Properties predicted by machine learning for real and hypothetical materials.

## GdB6 on GaSb(001)
ML-r2SCAN results
interface energy per unit area: 0.81 J/m2

## CaSi/CdS (000-1) interface
ML-r2SCAN results
interface energy per unit area: -1.95 J/m2

## Ni$_5$Ga$_3$/BeTe (110) interface
ML-r2SCAN results
interface energy per unit area: 1.20 J/m2

## NbIr/AlP (110) interface
ML-r2SCAN results
interface energy per unit area: 0.93 J/m2

## Co on ZnS(001)
ML-r2SCAN results
interface energy per unit area: 2.10 J/m2

## Hf$_5$Ge$_3$/3C-SiC (001) interface
ML-r2SCAN results
interface energy per unit area: 1.81 J/m2

## PtGe$_2$/AlGaSb$_2$ (001) interface
ML-r2SCAN results
interface energy per unit area: 0.33 J/m2

## PdSi/AlN (0001) interface
ML-r2SCAN results
interface energy per unit area: 1.74 J/m2

## Rh$_3$Se$_8$/AlAs (001) interface
ML-r2SCAN results
interface energy per unit area: 0.50 J/m2

## Hf$_2$Ni/AlN (000-1) interface
ML-r2SCAN results
interface energy per unit area: 1.45 J/m2

## AuAl$_2$/InGaP$_2$ (110) interface
ML-r2SCAN results
interface energy per unit area: 0.79 J/m2

## ZrVSi/InP (001) interface
ML-r2SCAN results
interface energy per unit area: -0.33 J/m2